ML estimates for real and hypothetical materials

According to ML-r2SCAN+rVV10, a-TiAgS (atomic ratio Ti:Ag:S = 56:33:11) (remark: a learned potential made the glass) has an average nearest-neighbor bond length of 2.85 Å.